At the ML-r2SCAN+rVV10 level, CdO(100) (Fm-3m) covered by Cu(100) (Fm-3m), fit 2 (remark: this method failed a lab check) shows a work of separation of 1.5 J/m². According to ML-r2SCAN+rVV10 with HSE06 band edges, the Sr3As4(010) (Fdd2)/RuGe(100) (P2_13) interface has a valence offset (film less substrate) of -0.3 eV.